We used a machine-learned model to estimate what the named method would give for every value below; these are not calculations or measurements. Some random noise has been added.

In this work, the interfacial segregation energy for an extra Sc atom between lattice sites placed at the Sr5Ge3-on-SiGe(001) interface (remark: an idealized interface) at the ML-predicted r2SCAN level is about -1.5 eV.
Turning to a single Fe atom replacing Si and one Ta atom in an interstitial position in adjacent positions in the SiGe, ordered as zinc blende (the real alloy is random) lattice, the ML-predicted HSE06 neutral binding energy (referenced to the two isolated neutral defects, positive if pairing is favoured) amounts to 2.4 eV.
When substitutional In on the Si site at the plane of contact between ZrGe2 and SiGe(001) (remark: an idealized interface) is treated with ML-predicted r2SCAN, the segregation energy (energy change on moving the dopant from inside the semiconductor to its most stable interface site) is -1.1 eV.
Question: For the Sn_Si substitutional defect at the interface that Si(111) forms with Sb (remark: an idealized interface), what is the interface segregation energy in ML-predicted r2SCAN? Answer: -0.7 eV.
According to ML-predicted r2SCAN, the interface segregation energy for Si on a host lattice site at the buried interface of amorphous TiO2-covered Ge(001) (remark: an idealized interface; a learned potential made the glass) equals -1.95 eV.
